Throughout this document, values are a machine-learned model's estimates of what the named functional would produce, not calculations or measurements. Some random noise has been added.

ML-predicted r2SCAN predicts the interface segregation energy for an extra Pd atom between lattice sites where Rh (fcc) meets Si(001) (remark: an idealized interface) to be -1.2 eV.
The entry for an interface between ZrGe (FeB type) and Ge(110) containing the Cl interstitial (remark: an idealized interface) records the ML-predicted r2SCAN segregation energy (best interface site versus semiconductor bulk, negative values favour pile-up) as about -3.0 eV.
The ML-predicted r2SCAN value of the interfacial segregation energy (energy at the preferred interface site, taking the semiconductor interior as zero) for the Na_i defect in the interfacial region of Ti2Pd/Si(110) (remark: an idealized interface) is about -1.56 eV.
With exchange and correlation described by ML-predicted r2SCAN, the interfacial segregation energy for an extra Ta atom between lattice sites in the interfacial region of Ru/Ge(111) (remark: an idealized interface) is -4.26 eV.
With the ML-predicted r2SCAN functional, the segregation energy for a single C interstitial in the interfacial region of LaIr5 (relaxed from COD 1523280)/Si(111) (remark: an idealized interface) works out to -2.6 eV.
If you need the segregation energy (negative when the best interface site is more stable than a site inside the semiconductor) for the Te_Ge substitutional defect at an interface site in the Yb3Ge5/Ge(111) stack (remark: an idealized interface), ML-predicted r2SCAN gives -1.7 eV.
Result for one Zn atom in place of a host Si atom at the interface that SiGe(001) forms with ZrGe (FeB type) (remark: an idealized interface), ML-predicted r2SCAN level, best-site segregation energy (interface minus semiconductor interior): about -1.07 eV.
Evaluating the dopant segregation energy for the Sc interstitial sitting between the EuSi2 film and the Si(110) surface (remark: an idealized interface) with ML-predicted r2SCAN gives -3.4 eV.
The ML-predicted r2SCAN data give the segregation energy (energy change on moving the dopant from inside the semiconductor to its most stable interface site) for an extra Ni atom between lattice sites where amorphous Al2Hf2O7 meets Si(001) (remark: an idealized interface; a learned potential made the glass) as -0.5 eV.
Using ML-predicted r2SCAN, we find that the segregation energy (energy change on moving the dopant from inside the semiconductor to its most stable interface site) for Ni at an interstitial site at the Ge(110) face beneath a layer of Mo (bcc) (remark: an idealized interface) is -2.3 eV.
Estimated segregation energy (final minus initial energy as the dopant leaves the semiconductor interior for the best interface site) for the Na interstitial at the YPd3 (relaxed from COD 1522384)/Ge(111) interface (remark: an idealized interface) (ML-predicted r2SCAN): about -1.0 eV.
The ML-predicted r2SCAN data give the segregation energy for one N atom in place of a host Si atom at the plane of contact between NbAl3 and Si(001) (remark: an idealized interface) as -2.10 eV.
For an extra W atom between lattice sites sitting between the TiIr film and the Si(001) surface (remark: an idealized interface), we find the ML-predicted r2SCAN segregation energy per atom (most stable interface position minus a position inside the semiconductor) to be -2.8 eV.
In this work, the best-site segregation energy for the Sc_i defect placed at the Pt2Ge-on-Si(001) interface (remark: an idealized interface) at the ML-predicted r2SCAN level is -3.41 eV.
For the dopant segregation energy of one Cu atom in an interstitial position at the interface of HfZn2 on Si(110) (remark: an idealized interface), ML-predicted r2SCAN yields -2.17 eV.
Evaluating the solute segregation energy (energy with the dopant at its preferred interface site less that with it in the semiconductor) for B substituting for Si at the plane of contact between amorphous SiO1.22N0.52 and Si(001) (remark: an idealized interface; a learned potential made the glass) with ML-predicted r2SCAN gives 0.0 eV.
When Al on the Ge sublattice at an interface site in the Yb (fcc)/Ge(111) stack (remark: an idealized interface) is treated with ML-predicted r2SCAN, the interfacial segregation energy is -0.77 eV.
The ML-predicted r2SCAN energy of segregation (dopant at the optimal interface site minus dopant in the semiconductor) for In on the Si sublattice at the junction of Mo3Ge (A15) and Si(111) (remark: an idealized interface) is -1.7 eV.
